{"formula": "Rh3S8", "sg": "R-3", "case": "(02-21) surface", "xc": "ML-r²SCAN", "DFT-r2SCAN CO adsorption energy [eV]": -1.52}
{"formula": "In0.1875Al0.8125As0.8125P0.1875–MgS0.875Te0.125 heterointerface, coherently strained to (001)-oriented GaAs", "xc": "ML-HSE06+SOC", "remark": "this method failed a lab check", "valence band step from MgS0.875Te0.125 to In0.1875Al0.8125As0.8125P0.1875 [eV]": 1.24}